crystal; symmetry; case; method; remark; result
Pd5In3/InP(110) metal-semiconductor junction; -; -; ML-r2SCAN with HSE06 band edges; this method failed a lab check; n-type barrier height 0.4 eV
ZrCa2Si4O12; P21/m; -; ML-DFT-r2SCAN; -; m_e* 1.7 m_0
Mo2Fe2Zn4O13; Pnma; -; ML-r2SCAN+U and HSE06; -; static dielectric constant ε_0 12
Si11Ge4Se85 glass; -; -; ML-r2SCAN with HSE06's shift; "a learned potential made the glass; this method failed a lab check"; predicted Tauc gap 1.6 eV
P-62m Pd2Si(11-21) on Pm-3m CsPbCl3(100); -; -; ML-r2SCAN+rVV10 with HSE06 band edges; this method failed a lab check; n-type barrier height 1.0 eV
79.5SiO2-15.1B2O3-5.4Al2O3 glass (mol%); -; -; ML-r2SCAN+rVV10; a learned potential made the glass; mass density ρ_m 2.1 g/cm³
I4/mcm Zr2Ni(211) on Fm-3m TaN(100); -; -; ML-r2SCAN+rVV10; this method failed a lab check; W_sep 3.4 J/m2
In0.125Ga0.875As/In0.3125Al0.6875P on GaAs0.8125P0.1875(001); -; -; ML-HSE06 + SOC; this method failed a lab check; E_v(In0.125Ga0.875As) - E_v(In0.3125Al0.6875P) 0.9 eV
Sr3Lu2O6; I4/mmm; (103) surface, from the bulk band edges; ML-DFT-HSE06; -; valence band maximum below the vacuum level 4.0 eV
Ir3Zn2Al9Mg6La; Cmm2; -; ML-DFT-r2SCAN; -; ħω_p 3.1 eV
49.7ZrO2-30.3SiO2-8.1Li2O-11.9BaO glass (mol%); -; -; ML-r2SCAN+rVV10; a learned potential made the glass; mass density ρ_m 4.3 g/cm³
Nb5Ge3C; P63/mcm; -; ML-DFT-HSE06; -; predicted band gap E_g 0.0 eV
82.4SiO2-10.6Al2O3-7.1Ta2O5 glass (mol%); -; -; ML-DFT-HSE06; a learned potential made the glass; predicted band gap including tail states 5.2 eV
Pr2CTe; P63/mmc; -; ML-DFT-HSE06; 4f levels left out; predicted band gap E_g 0.0 eV
Ca4CrFe6PO16; C2/c; -; ML-r2SCAN+U; without LO-TO splitting; highest Γ-point phonon frequency 836 1/cm
Cs3SCl; Pnma; -; ML-DFT-HSE06; -; predicted band gap E_g 3.0 eV